1. Ca2 O1 Sb2 Zn2 (Pmm2): ML-r2SCAN and r2SCAN+rVV10 static dielectric constant 20.2